MgAuF6 [R-3]; ML-r2SCAN (remark: without LO-TO splitting); highest optical phonon frequency at Γ 582 cm⁻¹